Surrogate-model predictions

1. quartz-type GeO2, Ni(i)–v(Ge) center: ML-estimated HSE06 (remark: shallow levels aren't counted) E(1+/0) - E_VBM 2.06 eV
2. B3 AlAs, Cl(i)–Zr(Al) center: estimated HSE06 (remark: shallow levels aren't counted) E(0/1-) - E_VBM 2.06 eV
3. monoclinic HfO2 in P21/c, Al on Hf's site next to P on Hf's site: ML-estimated HSE06 (remark: shallow levels aren't counted) E(2+/1+) - E_VBM 0.45 eV
4. zincblende SiGe in F-43m, No. 216, defect pair of carbon at an interstitial site and a substitutional vanadium impurity at the germanium site, chemically ordered alloy: estimated HSE06 (remark: shallow levels aren't counted) E(1+/1-) - E_VBM 0.42 eV
5. ZB InP, Cr(i)–As(In) center: ML-HSE06 (remark: shallow levels aren't counted) E(2+/1+) - E_VBM 0.59 eV
6. β-Si3N4 in P6_3/m, No. 176, Mg(Si)–Be(Si) center: estimated HSE06 (remark: shallow levels aren't counted) E(2-/3-) - E_VBM 2.18 eV
7. rocksalt MgO, Ga(Mg)–Be(Mg) center: ML-estimated HSE06 (remark: shallow levels aren't counted) E(1+/1-) - E_VBM 5.36 eV
8. diamond cubic Si, Co(i)–Pt(Si) center: estimated HSE06 (remark: shallow levels aren't counted) E(0/1-) - E_VBM 0.86 eV